1. Nd<sub>2</sub>NF<sub>3</sub> in Pbcn: ML-DFT-r2SCAN electron band mass 0.97 m₀
2. Mn5Sn2Pt9Rh8 in P63/mmc, (0001) surface: ML-DFT-r2SCAN surface formation energy 1.58 J/m^2
3. tetragonal BaTe<sub>2</sub> (101)/rhombohedral RbLuO<sub>2</sub> (10-14) junction: ML-r2SCAN+rVV10 (remark: this method failed a lab check) interface separation energy 0.57 J/m^2
4. GaSbTe(010) surface in Pbam: ML-DFT-r2SCAN IP 5.10 eV
5. body-centered cubic Ta (110)/orthorhombic Na<sub>2</sub>PtO<sub>2</sub> (011) junction: ML-r2SCAN+rVV10 (remark: this method failed a lab check) interface separation energy 1.45 J/m^2
6. CaBi2 on Si(001): ML-DFT-r2SCAN interfacial energy per unit area (γ<sub>int</sub>) 0.41 J/m^2
7. V<sub>2</sub>TiTe in I-42m: ML-DFT-r2SCAN room-temperature resistivity 144 uOhm cm
8. fcc aluminum, dilute Sc solute: ML-DFT-r2SCAN enthalpy of dissolution of the solute from its elemental form -1.22 eV